These calculated values have been blurred a little, so none is exact

Formula; Case; Functional; Remark; Binding energy evaluated at the conduction band's bottom [eV]
monoclinic HfO2; Si at a site normally held by Hf immediately neighbouring a vacant Hf site; approximate HSE06; "Si_Hf–v_Hf(-4) may not be converged; Si_Hf–v_Hf can rearrange into a lower defect; some electrons of Si_Hf(-2) may be the host's own; v_Hf(-4) may not be converged"; 1.02